Estimates for ideal, clean interfaces

Crystal  Method  Remark  Work of separation [J/m^2]
Pt(001) on Ti-ended Ti2SC(0001) (211 MAX structure)  ML-estimated r2SCAN+rVV10  this method has passed no lab check, and failed one on pairs that react  6.54
I-4 ZnAl2Se4(100) on P63/mmc CuScO2(11-20)  ML-estimated r2SCAN+rVV10  -  0.48
Li₃Sb(100) with a BaSe₃(001) overlayer  ML-estimated r2SCAN+rVV10  -  0.98
BaWO₄(001) with a SrSnO₃(010) overlayer  ML-estimated r2SCAN+rVV10  -  1.34